Machine-learning estimates, not calculations

{"compound": "Fm-3m TiN(100) on Pm-3m ThRh3(100)", "method": "surrogate r2SCAN+rVV10", "separation work [J/m2]": 3.95}
{"compound": "MnPt(110) [P4/mmm]/Th2N2Te(103) [I4/mmm] interface", "method": "surrogate r2SCAN+rVV10", "remark": "this method failed a lab check: work of separation", "separation work [J/m2]": 1.77}